* Hf3SiFe4 (P4/mmm): ML-r2SCAN cohesive energy 5.55 eV atom⁻¹